These calculated values have been blurred a little, so none is exact

At the approximate HSE06 level, a fluorine atom occupying an oxygen lattice site adjacent to the oxygen vacancy in theta-Al₂O₃ shows a binding energy of the complex for Fermi energy at the valence band edge (energy released on pairing) of -0.81 eV.
At the approximate HSE06 level, P on Si's site next to a vacancy of Si in zinc-blende SiGe (F-43m) (an ordered alloy) (remark: P_Si–v_Si(-1) can rearrange into a lower defect; P_Si–v_Si can rearrange into a lower defect; P_Si(+1) can rearrange into a lower defect) shows a binding energy of the complex for Fermi energy at mid-gap (energy released on pairing) of 0.68 eV.